Estimates for ideal, clean interfaces

| crystal | functional | remark | result |
|---|---|---|---|
| Cr(110) [Im-3m] on Ta(100) [Im-3m] | ML-r2SCAN+rVV10 | - | work of separation (WoS) 3.78 J/m2 |
| Nb3Pt(110) [Pm-3n] on Zr2Se(100) [Pnnm] | ML-r2SCAN+rVV10 | - | work of separation (WoS) 2.71 J/m2 |
| W5Si3(100) [I4/mcm] on PtAl(100) [P2_13] | ML-r2SCAN+rVV10 | - | work of separation (WoS) 3.11 J/m2 |
| V3Si(110) [Pm-3n] on TiAl(001) [P4/mmm] | ML-r2SCAN+rVV10 | - | work of separation (WoS) 4.45 J/m2 |
| Ni(100) [Fm-3m] on InF3(0001) [R-3c] | ML-r2SCAN+rVV10 | this method failed a lab check: work of separation | work of separation (WoS) 1.04 J/m2 |
| SmSI(0001) [R-3m] on BaTiO3(100) [P4mm] | ML-r2SCAN+rVV10 | - | work of separation (WoS) 0.38 J/m2 |
| V2B3(010) [Cmcm] on TaN(11-20) [P-62m] | ML-r2SCAN+rVV10 | - | work of separation (WoS) 5.46 J/m2 |
| HoRh(111) [Pm-3m] on TiO2(101) [P4_2/mnm] | ML-r2SCAN+rVV10 | this method failed a lab check: work of separation | work of separation (WoS) 2.07 J/m2 |
| TiN(001) on HfSi(210) (FeB structure) | ML-r2SCAN+rVV10 | this method has passed no lab check, and failed one on pairs that react | interfacial cleavage energy 1.73 J/m2 |
| Nb2C(100) [Pnma] on Cu2O(111) [Pn-3m] | ML-r2SCAN+rVV10 | this method failed a lab check: work of separation | work of separation (WoS) 2.74 J/m2 |
| CuAu3(110) [Pm-3m] on Cu(110) [Fm-3m] | ML-r2SCAN+rVV10 | - | work of separation (WoS) 3.12 J/m2 |
| Fm-3m Ni(111) on P4mm PbTiO3(210) | ML-r2SCAN+rVV10 | this method failed a lab check: work of separation | work of separation (WoS) 1.62 J/m2 |
| MgWO4(010)–Pd(111) interface | ML-r2SCAN+rVV10 | this method failed a lab check: a work of adhesion's change between two substrates | interfacial cleavage energy 0.89 J/m2 |
| Sc5Ge3(10-10) [P6_3/mcm] on Cu(110) [Fm-3m] | ML-r2SCAN+rVV10 | - | work of separation (WoS) 2.94 J/m2 |
| Au(111) [Fm-3m] on ScGe(001) [Cmcm] | ML-r2SCAN+rVV10 | - | work of separation (WoS) 2.31 J/m2 |
| Cmcm CaTi2O4(021) on P-3m1 Co2AlSi2(01-11) | ML-r2SCAN+rVV10 | - | work of separation (WoS) 3.02 J/m2 |
| Ta2B(101) [I4/mcm] on BiFeO3(11-20) [R3c] | ML-r2SCAN+rVV10 | this method failed a lab check: work of separation | work of separation (WoS) 3.85 J/m2 |
| 6H SiC(0001)B on GaS(0001) [P6_3/mmc] | ML-r2SCAN+rVV10 | - | work of separation (WoS) 0.49 J/m2 |
| Li(110) [Im-3m] on HoRh(111) [Pm-3m] | ML-r2SCAN+rVV10 | - | work of separation (WoS) 2.05 J/m2 |
| Pm-3m LaB6(111) on Fd-3m MgAl2O4(111) | ML-r2SCAN+rVV10 | this method failed a lab check: work of separation | work of separation (WoS) 1.85 J/m2 |
| Ta2B(101) [I4/mcm] on Al(111) [Fm-3m] | ML-r2SCAN+rVV10 | - | work of separation (WoS) 3.7 J/m2 |
| RhSi(100) [P2_13] on AgScO2(01-12) [R-3m] | ML-r2SCAN+rVV10 | this method failed a lab check: work of separation | work of separation (WoS) 1.64 J/m2 |
| MnSe(100) [Fm-3m] on Ca2Ge(001) [Pnma] | ML-r2SCAN+rVV10 | - | work of separation (WoS) 1.1 J/m2 |
| Fd-3m ScNi2(111) on P42/mnm MoO2(100) | ML-r2SCAN+rVV10 | - | work of separation (WoS) 3.09 J/m2 |
| PtCoO2(01−12)–Ga(010) interface | ML-r2SCAN+rVV10 | this method has passed no lab check, and failed one on pairs that react | interfacial cleavage energy 2.26 J/m2 |
| Nb5Se4(100) [I4/m] on Ta2N(10-10) [P-31m] | ML-r2SCAN+rVV10 | - | work of separation (WoS) 1.47 J/m2 |
| P4/nmm SrHCl(001) on R-3m Ba3Nb2O8(01-12) | ML-r2SCAN+rVV10 | - | work of separation (WoS) 0.48 J/m2 |
| SiO2(10-10) [P3_221] on Te2O5(001) [P2_1] | ML-r2SCAN+rVV10 | - | work of separation (WoS) 3.34 J/m2 |
| Pt3Ge(211) [I4/mcm] on SnO2(101) [P4_2/mnm] | ML-r2SCAN+rVV10 | this method failed a lab check: work of separation | work of separation (WoS) 1.62 J/m2 |
| P63/mmc V2GaC(10-10) on Immm Sr2PdO3(001) | ML-r2SCAN+rVV10 | this method failed a lab check: work of separation | work of separation (WoS) 1 J/m2 |
| WTe2(001) [Pmn2_1] on PdGa(110) [P2_13] | ML-r2SCAN+rVV10 | - | work of separation (WoS) 0.88 J/m2 |
| I4/mcm Zr2Ni(211) on Pnma BaH2(001) | ML-r2SCAN+rVV10 | this method failed a lab check: work of separation | work of separation (WoS) 1.5 J/m2 |